Rough figures, taken from calculations and perturbed at random.

The approximate r2SCAN+rVV10 with HSE06 band edges value of the conduction band offset (film relative to the substrate) for the GeTe(110) (Fm-3m)/BaZnF4(010) (Cmc21) heterointerface is -2.29 eV.
Approximate r2SCAN+rVV10 with HSE06 band edges puts the conduction band offset (film relative to the substrate) for the Na2HgO2(110) (I4/mmm)/InGaAs2(100) (P-4m2) [zincblende (110)] heterointerface at about -0.3 eV.
Note on R-3c AlF3(01-12) on P-3m1 SrZn2P2(0001): conduction band offset (film relative to the substrate) with approximate r2SCAN+rVV10 with HSE06 band edges is about -0.41 eV.
Applied to the AlSb(110) (F-43m)/CuGaTe2(110) (I-42d) heterointerface, approximate r2SCAN+rVV10 with HSE06 band edges gives the conduction band offset (film relative to the substrate) as about 0.8 eV.
Going by approximate r2SCAN+rVV10 with HSE06 band edges, the conduction band offset (film relative to the substrate) for the HfZrO4(001) (P21) [ferroelectric hafnia (100)]/Ba2ZrS4(001) (I4/mmm) heterointerface should be about 2.53 eV.
In the case of the ZnSe(100) (F-43m)/SrBi2Ta2O9(100) (Cmc21) heterointerface, the conduction band offset (film relative to the substrate) from approximate r2SCAN+rVV10 with HSE06 band edges is about 0.99 eV.
Entry for R-3m KPrS2(10-14) on P-4m2 InGaAs2(100) [zincblende (110)] (remark: 4f levels left out): approximate r2SCAN+rVV10 with HSE06 band edges conduction band offset (film relative to the substrate) = 0.38 eV.
Q: What is the approximate r2SCAN+rVV10 with HSE06 band edges conduction band offset (film relative to the substrate) for the SnTe(110) (Fm-3m)/BN(110) (F-43m) heterointerface? A: -2.1 eV.
If you need the conduction band offset (film relative to the substrate) for the HfS2(0001) (P-3m1)/PbS(111) (Fm-3m) heterointerface, approximate r2SCAN+rVV10 with HSE06 band edges gives about -0.21 eV.
Method: approximate r2SCAN+rVV10 with HSE06 band edges; property: conduction band offset (film relative to the substrate); structure: the Cu2CdGeTe4(110) (I-42m)/SiO2(100) (I-42d) heterointerface; value: -3.3 eV.
According to approximate r2SCAN+rVV10 with HSE06 band edges, the conduction band offset (film relative to the substrate) for the TiCoSb(100) (F-43m)/Sr2In2O5(100) (Ima2) heterointerface equals about -0.1 eV.
Our approximate r2SCAN+rVV10 with HSE06 band edges estimate of the conduction band offset (film relative to the substrate) for the 6H SiC(0001)B/SrMg2N2(0001) (P-3m1) heterointerface is -1.26 eV.
When Immm Na2PtO2(011) on P-4m2 InGaAs2(100) [zincblende (110)] is treated with approximate r2SCAN+rVV10 with HSE06 band edges, the conduction band offset (film relative to the substrate) is about 3.2 eV.
In the case of the LaP(100) (Fm-3m)/TiCoSb(100) (F-43m) heterointerface, the conduction band offset (film relative to the substrate) from approximate r2SCAN+rVV10 with HSE06 band edges is about -1.03 eV.
In this work, the conduction band offset (film relative to the substrate) for the Cs2TeCl6(111) (Fm-3m)/MoTe2(0001) (P63/mmc) heterointerface at the approximate r2SCAN+rVV10 with HSE06 band edges level is about 0.34 eV.
We consider the Ba3P4(100) (Fdd2)/SrIn2O4(100) (Pnma) heterointerface, for which the approximate r2SCAN+rVV10 with HSE06 band edges conduction band offset (film relative to the substrate) is 0.59 eV.
Based on approximate r2SCAN+rVV10 with HSE06 band edges, the conduction band offset (film relative to the substrate) for P42/mnm CoF2(110) on Pnma Ca3SiO(001) is estimated at about 0.87 eV.
